Machine-learning estimates, not calculations

ML-predicted r²SCAN predicts that migration of the tin interstitial in cubic AlAs (F-43m) (zinc-blende, +4 charge state) has a migration barrier of 2.19 eV. ML-predicted HSE gives S on Ge's site next to interstitial Li in diamond-cubic Ge (Fd-3m) a pairing energy (S_Ge⁰ + Liᵢ¹⁺ -> (S_Ge-Liᵢ)¹⁺, isolated defects minus complex) of 0.61 eV. ML-estimated HSE gives C on Si's site next to W on C's site in 3C-SiC (F-43m) (remark: shallow levels aren't counted) a (1+/0) charge transition level above the VBM of 1.84 eV. ML-HSE gives O on Si's site next to interstitial H in diamond cubic Si (Fd-3m) a pairing energy (neutral defects, isolated defects minus complex) of 2.25 eV. estimated HSE gives cadmium on the tin site adjacent to nitrogen on the oxygen site in rutile SnO₂ (remark: shallow levels aren't counted) a (4+/3+) charge transition level below the CBM of 2.36 eV. estimated HSE predicts that germanium on the aluminum site adjacent to tellurium on the oxygen site in sapphire (Al₂O₃) has a pairing energy (E_F at midgap, isolated defects minus complex) of 0.67 eV. estimated HSE gives silver on the beryllium site adjacent to molybdenum on the beryllium site in wurtzite BeO (P6₃mc) a pairing energy (Ag_Be¹⁻ + Mo_Be²⁻ -> (Ag_Be-Mo_Be)³⁻, isolated defects minus complex) of -0.36 eV. ML-predicted HSE gives silicon on the zinc site adjacent to interstitial nitrogen in wurtzite ZnO (P6₃mc) a pairing energy (Si_Zn²⁺ + Nᵢ⁰ -> (Si_Zn-Nᵢ)²⁺, isolated defects minus complex) of 0.38 eV.